Rough figures, taken from calculations and perturbed at random

With approximate hybrid DFT (HSE06), we obtain for a defect pair of a carbon substitutional on oxygen and a silicon substitutional on hafnium in monoclinic hafnium oxide (remark: some electrons of Si_Hf(-2) may be the host's own) a binding energy for Fermi level at the conduction band minimum (positive if bound) of -0.37 eV.